ML estimates:

With ML-DFT-r2SCAN, we obtain for Na6ZnSn3Te2Pb [R3m, rhombohedral] an effective mass of holes of 0.34 mₑ.
Calculations on PbTiO3 [C2/m, monoclinic] with ML-r²SCAN+rVV10 yield an effective mass of holes of 1.49 mₑ.
Calculations on C10H20Sb4O4S [P-1] with ML-r²SCAN+rVV10 yield an effective mass of holes of 5.0 mₑ.
Calculations on K3Mg2ZnF9 [P-3m1] with ML-DFT-r2SCAN yield an effective mass of holes of 5.7 mₑ.
With ML-DFT-r2SCAN, we obtain for Ca2Tb2Ge3S8O35 [P212121] an effective mass of holes of 24.2 mₑ.
Calculations on Mg12Bi7Sb [R-3, rhombohedral] with ML-DFT-r2SCAN yield an effective mass of holes of 0.40 mₑ.
With ML-r²SCAN+U, we obtain for AgNiFe4F15 [P21/m] an effective mass of holes of 12.7 mₑ.
With ML-r²SCAN+rVV10, we obtain for CsSbSeS2 [P21/m, monoclinic] an effective mass of holes of 1.25 mₑ.
With ML-r²SCAN+U, we obtain for YMnF7 [P21/c] an effective mass of holes of 23.5 mₑ.
Calculations on C7H4Bi3O5P [P21/c, monoclinic] with ML-r²SCAN+rVV10 yield an effective mass of holes of 1.81 mₑ.
With ML-r²SCAN+U+rVV10, we obtain for K2Cu2CaBr6 [C2/m, monoclinic] an effective mass of holes of 3.7 mₑ.
With ML-DFT-r2SCAN, we obtain for RuNb8Mo3O32 [P1, triclinic] an effective mass of holes of 12.4 mₑ.
Calculations on K2RbW2F13 [P2/c] with ML-r²SCAN+U yield an effective mass of holes of 28.0 mₑ.
With ML-r²SCAN+rVV10, we obtain for Cs2Al2TlPbBr11 [P-1] an effective mass of holes of 3.4 mₑ.
With ML-r²SCAN+rVV10, we obtain for La2CuGaSe5 [Pmm2, orthorhombic] an effective mass of holes of 0.86 mₑ.
Calculations on Ni2CaNpCl8 [P2/m, monoclinic] with ML-r²SCAN+rVV10 yield an effective mass of holes of 10.5 mₑ.
With ML-r²SCAN+U, we obtain for NaCoF3 [Pnma] an effective mass of holes of 15.0 mₑ.
With ML-r²SCAN+rVV10, we obtain for MgGa4Se7 [Pmn21, orthorhombic] an effective mass of holes of 1.39 mₑ.
With ML-r²SCAN+rVV10, we obtain for C12H19BiCl2N2 [P-1, triclinic] an effective mass of holes of 7.1 mₑ.
Calculations on RbAg2VS4 [I-42m, tetragonal] with ML-r²SCAN+rVV10 yield an effective mass of holes of 0.69 mₑ.
Calculations on NiAs5O14 [P21/c] with ML-r²SCAN+U yield an effective mass of holes of 6.4 mₑ.
Calculations on C6H8SrO7 [C2/m, monoclinic] with ML-r²SCAN+rVV10 yield an effective mass of holes of 5.6 mₑ.
With ML-r²SCAN+rVV10, we obtain for Sc2Mn5O13 [P-1] an effective mass of holes of 7.5 mₑ.
With ML-DFT-r2SCAN, we obtain for Ra2GdAmO6 [Fm-3m, cubic] an effective mass of holes of 3.6 mₑ.